# Neural-network predictions (not calculations)

ML-r2SCAN+U+rVV10 run on In2CrTiF8 (P-1) finished: phonon contribution to the Helmholtz free energy (T = 100 K) = 42.6 meV atom⁻¹
ML-r2SCAN+rVV10 run on tetragonal K4Ba2H12Pd3 (P42/mnm) finished: phonon contribution to the Helmholtz free energy (T = 100 K) = 101.2 meV atom⁻¹
ML-r2SCAN+rVV10 run on trigonal CdAl4S5 (P3m1) finished: phonon contribution to the Helmholtz free energy (T = 100 K) = 45.1 meV atom⁻¹
ML-DFT (r2SCAN) run on cubic Mg2MnIn (Fm-3m) finished: phonon contribution to the Helmholtz free energy (T = 100 K) = 24.5 meV atom⁻¹
ML-r2SCAN+rVV10 run on K2TeCl6 (P21/c) finished: phonon contribution to the Helmholtz free energy (T = 100 K) = 16.6 meV atom⁻¹
ML-r2SCAN+rVV10 run on C8H10CoP4O6Se2 (P-1) finished: phonon contribution to the Helmholtz free energy (T = 100 K) = 172.7 meV atom⁻¹
ML-DFT (r2SCAN) run on monoclinic Ca4Cu4Si3Te2O19 (P21) finished: phonon contribution to the Helmholtz free energy (T = 100 K) = 71.7 meV atom⁻¹
ML-r2SCAN+rVV10 run on tetragonal Cs3ZnBr5 (I4/mcm) finished: phonon contribution to the Helmholtz free energy (T = 100 K) = 1.4 meV atom⁻¹
ML-DFT (r2SCAN) run on orthorhombic Sr2PdF6 (Cmce) finished: phonon contribution to the Helmholtz free energy (T = 100 K) = 40.7 meV atom⁻¹
ML-r2SCAN+rVV10 run on ZnCdIn4Te6Se2 (Amm2) finished: phonon contribution to the Helmholtz free energy (T = 100 K) = 11.5 meV atom⁻¹
ML-DFT (r2SCAN) run on BaAcAl3O7 (Cmm2) finished: phonon contribution to the Helmholtz free energy (T = 100 K) = 72.3 meV atom⁻¹
ML-DFT (r2SCAN) run on Ra2InO3F (P21/c) finished: phonon contribution to the Helmholtz free energy (T = 100 K) = 34.1 meV atom⁻¹
ML-r2SCAN+U run on cubic Cr3B7O13F (F-43c) finished: phonon contribution to the Helmholtz free energy (T = 100 K) = 115.6 meV atom⁻¹
ML-DFT (r2SCAN) run on PbS2 (P42/mnm) finished: phonon contribution to the Helmholtz free energy (T = 100 K) = 19.1 meV atom⁻¹
ML-r2SCAN+rVV10 run on BaAgLuS3 (P21/m) finished: phonon contribution to the Helmholtz free energy (T = 100 K) = 23.1 meV atom⁻¹
ML-DFT (r2SCAN) run on cubic iron monoboride (FeB) (Pm-3m) finished: phonon contribution to the Helmholtz free energy (T = 100 K) = 74.9 meV atom⁻¹
ML-DFT (r2SCAN) run on tetragonal La4YN5 (I4/m) finished: phonon contribution to the Helmholtz free energy (T = 100 K) = 36.1 meV atom⁻¹
ML-DFT (r2SCAN) run on orthorhombic LiGd4AuO8 (Cmmm) finished: phonon contribution to the Helmholtz free energy (T = 100 K) = 53.5 meV atom⁻¹
ML-r2SCAN+rVV10 run on rhombohedral Ca8Te3Se3S2 (R3m) finished: phonon contribution to the Helmholtz free energy (T = 100 K) = 23.1 meV atom⁻¹
ML-r2SCAN+rVV10 run on K3MnBr5 (I4/mcm) finished: phonon contribution to the Helmholtz free energy (T = 100 K) = 7.4 meV atom⁻¹
ML-DFT (r2SCAN) run on AgCuY2O4 (P-6m2) finished: phonon contribution to the Helmholtz free energy (T = 100 K) = 50.3 meV atom⁻¹
ML-r2SCAN+U run on monoclinic MgZnSi3O8 (C2/m) finished: phonon contribution to the Helmholtz free energy (T = 100 K) = 92.2 meV atom⁻¹
ML-DFT (r2SCAN) run on tetragonal Sr2ThO2S2 (I4/mmm) finished: phonon contribution to the Helmholtz free energy (T = 100 K) = 36.0 meV atom⁻¹
ML-DFT (r2SCAN) run on hexagonal Lu3Zr (P63/mmc) finished: phonon contribution to the Helmholtz free energy (T = 100 K) = 7.8 meV atom⁻¹